Estimates for ideal, clean interfaces

According to estimated r2SCAN+rVV10, a Pt(110)/Gd2BiO2(001) stack has a W_sep of 4.12 J m-2.

At the estimated r2SCAN+rVV10 level, a CuInTe2(001)/MgF2(110) stack shows a W_sep of 0.4 J m-2.

According to estimated r2SCAN+rVV10, a NaBr(110)/BaSnF6(11-20) stack has a W_sep of 0.31 J m-2.

At the estimated r2SCAN+rVV10 level, a NbSe2(0001)/InAs(110) stack (remark: this method failed a lab check: work of separation) shows a W_sep of 0.38 J m-2.

According to estimated r2SCAN+rVV10, P-6m2 MoC(10-11) on P-3m1 Ti2O(0001) has a W_sep of 5.22 J m-2.

According to estimated r2SCAN+rVV10, a PdGe(101)/Mo2B(101) stack has a W_sep of 3.59 J m-2.

At the estimated r2SCAN+rVV10 level, Pm-3m AuZn(111) on R-3m YOF(01-12) (remark: this method failed a lab check: work of separation) shows a W_sep of 0.82 J m-2.

At the estimated r2SCAN+rVV10 level, Fd-3m SrPd2(100) on F-43m ZnS(110) (remark: this method failed a lab check: work of separation) shows a W_sep of 1.31 J m-2.

At the estimated r2SCAN+rVV10 level, a ZrRh3(110)/LiF(100) stack (remark: this method failed a lab check: work of separation) shows a W_sep of 0.87 J m-2.

According to estimated r2SCAN+rVV10, Cu(001) on PbO(001) (litharge type) (remark: this method failed a lab check: a work of adhesion's change between two substrates) has a W_sep of 0.85 J m-2.

According to estimated r2SCAN+rVV10, a ZrRu(100)/Ag2SiO3(001) stack (remark: this method failed a lab check: work of separation) has a W_sep of 3.58 J m-2.

At the estimated r2SCAN+rVV10 level, Fm-3m NaCl(110) on F-43m NdPdBi(110) shows a W_sep of 0.56 J m-2.

At the estimated r2SCAN+rVV10 level, Cmcm ZrTe5(010) on Pm-3m CoGa(110) shows a W_sep of 0.92 J m-2.

According to estimated r2SCAN+rVV10, a Ti3AlC2(0001)/YCrO3(110) stack (remark: this method failed a lab check: work of separation) has a W_sep of 3.42 J m-2.

According to estimated r2SCAN+rVV10, Pm-3m TiRe(100) on P-6m2 NbN(10-10) has a W_sep of 3.47 J m-2.

According to estimated r2SCAN+rVV10, a PtGe(001)/Ir4Si5(001) stack has a W_sep of 3.42 J m-2.

According to estimated r2SCAN+rVV10, a Tb(10-10)/YNbO4(010) stack (remark: this method failed a lab check: work of separation) has a W_sep of 1.56 J m-2.

At the estimated r2SCAN+rVV10 level, an AcH2(111)/Ta2GaC(0001) stack shows a W_sep of 2.42 J m-2.

At the estimated r2SCAN+rVV10 level, a Pt(100)/RbSmSe2(10-11) stack (remark: this method failed a lab check: work of separation) shows a W_sep of 1.35 J m-2.

According to estimated r2SCAN+rVV10, C2/m Ca3V2O8(100) on P42/mnm SnO2(101) has a W_sep of 1.01 J m-2.

According to estimated r2SCAN+rVV10, a TaNi2(110)/Nb(110) stack has a W_sep of 4.49 J m-2.

At the estimated r2SCAN+rVV10 level, an YNi2(100)/TaO2(100) stack shows a W_sep of 2.48 J m-2.

According to estimated r2SCAN+rVV10, an YMg(100)/TiAl3(101) stack has a W_sep of 2.75 J m-2.

At the estimated r2SCAN+rVV10 level, a HfIr3(100)/Ni(110) stack shows a W_sep of 4.72 J m-2.

At the estimated r2SCAN+rVV10 level, Im-3m V(110) on P4/nmm PbClF(001) (remark: this method failed a lab check: work of separation) shows a W_sep of 1.45 J m-2.

According to estimated r2SCAN+rVV10, a LaCd(100)/Al4C3(0001) stack (remark: this method failed a lab check: work of separation) has a W_sep of 1.41 J m-2.

According to estimated r2SCAN+rVV10, La(001) on ZrO2(100) (polar orthorhombic hafnia structure) (remark: this method failed a lab check: a work of adhesion's change between two substrates) has a W_sep of 1.8 J m-2.

According to estimated r2SCAN+rVV10, a Ni(111)/BiO2(11-1) stack (remark: this method failed a lab check: work of separation) has a W_sep of 2.31 J m-2.

According to estimated r2SCAN+rVV10, a Cd(0001)/Pd5B2(201) stack has a W_sep of 2.45 J m-2.

At the estimated r2SCAN+rVV10 level, Fd-3m SrPd2(100) on Cmcm AgCuS(110) (remark: this method failed a lab check: work of separation) shows a W_sep of 2.35 J m-2.

According to estimated r2SCAN+rVV10, a K3AuO(100)/Cr2O3(01-12) stack has a W_sep of 0.82 J m-2.

At the estimated r2SCAN+rVV10 level, P4/nmm SnO(001) on P-3m1 AgScSe2(10-10) shows a W_sep of 0.54 J m-2.